Se14H18F2O2P2 [P2_1] was studied in ML-r2SCAN+rVV10, where its hole effective mass mp* equals 4.0 m₀.